Neural-network predictions for possibly hypothetical materials (not simulated directly):

PtMoO5 (R3) by ML-r2SCAN+rVV10 => mh 2.37 m0
C5H11ClO2Gd (C2/c) by ML-r2SCAN+rVV10 => mh 8.9 m0
PbLi4I6 (P4/mnc) by ML-r2SCAN+rVV10 => mh 1.01 m0
K3Au3Sb2 (R-3m) by ML-r2SCAN+rVV10 => mh 0.49 m0